Throughout this document, values are a machine-learned model's estimates of what the named functional would produce, not calculations or measurements. Some random noise has been added.

For the pairwise binding energy for a complex of Mo substituting for Al and substitutional Cu on the Al site at nearest-neighbour separation in zinc-blende AlAs (remark: all defects neutral), the ML-estimated HSE06 value is 0.6 eV.
This section concerns Br occupying one O site and Pd occupying one Cu site on neighbouring sites in Cu2O (Pn-3m), whose neutral complex binding energy in ML-estimated HSE06 is 0.68 eV.
The ML-estimated HSE06 binding energy for an interstitial H atom and Te on the S sublattice on neighbouring sites in WS2 (P63/mmc) (remark: all defects neutral) is 0.1 eV.
Estimated pair binding energy (neutral charge states, negative if unbound) for a single O vacancy in polar orthorhombic HfO2 after capturing an extra Mn atom between lattice sites (ML-estimated HSE06): 1.3 eV.
We consider a complex of a single Sb atom replacing Se and one Al atom adsorbed on the sheet at nearest-neighbour separation in monolayer WSe2, for which the ML-estimated HSE06 defect binding energy (pair and separate parts all uncharged, positive means bound) is about 1.61 eV.
The predicted pair binding strength (energy by which the neutral pair lies below its separate neutral constituents) for Cr substituting for Cu directly beside the H_O substitutional defect in Cu2O, using ML-estimated HSE06, is 1.01 eV.
Going by ML-estimated HSE06, the defect-pair binding energy (all species neutral, positive for attraction) for θ-Al2O3 with an interstitial vanadium atom sitting right next to substitutional H on the O site should be 2.14 eV.
Entry for one Ba atom in place of a host Zr atom with one F atom in an interstitial position as its nearest neighbour in ZrSiO4 (I41/amd): ML-estimated HSE06 pair binding energy (energy of the isolated neutral defects minus that of the neutral pair) = 1.8 eV.
For substitutional Cd in the first coordination shell of a substitutional Li atom in C, the pair binding energy (neutral charge states, negative if unbound) expected from ML-estimated HSE06 is 7.0 eV.
We consider an extra Mo atom between lattice sites adjacent to Ag at an interstitial site in quartz-type GeO2, for which the ML-estimated HSE06 neutral-state binding energy is about -0.1 eV.
At the ML-estimated HSE06 level, the defect binding energy (pair and separate parts all uncharged, positive means bound) for an interstitial Ni atom and an interstitial H atom in adjacent positions in the Si2N2O (Cmc21) lattice is 2.34 eV.
